The following values are all machine-learning estimates of the named functional's results, rather than calculations or measurements. Some random noise has been added.

The segregation energy (final minus initial energy as the dopant leaves the semiconductor interior for the best interface site) that ML-predicted r2SCAN assigns to the S-on-Si substitution at the boundary between Si(110) and a film of EuSi2 (remark: an idealized interface) is -4.1 eV.
Turning to the Ir(111)-on-TiN(110) (rock salt structure) interface carrying 11.1 atoms of B per square nanometre (remark: this method has passed no lab check, and failed one on pairs that react), the ML-predicted r2SCAN+rVV10 relaxed separation work (lower of the values for leaving the impurity on the film or on the substrate) amounts to 5.0 J/m².
ML-predicted HSE06 predicts the pair dissociation energy (energy needed to split the neutral pair into isolated neutral defects) for the defect formed when a vacancy on the In sublattice captures a single Ru interstitial in In0.5Ga0.5As, with In and Ga in alternate (001) planes (the real alloy is mostly random) to be 3.4 eV.
ML-predicted r2SCAN work of adhesion (energy per area to part the interface into relaxed surfaces, leaving the impurity where the energy is lower) for B-ended NbB2(0001) (aluminium diboride structure) coated with Os(0001), with C impurities at 1.0e15 cm⁻² at the boundary (remark: not checked against measurements): 2.48 J/m².
For a system consisting of the Cd(0001)/LiTaO3(11-20) (lithium niobate structure) stack with 1 ML of Mn between the layers (remark: not checked against measurements), the ML-predicted r2SCAN impurity-modified work of separation is about 1.2 J/m2.
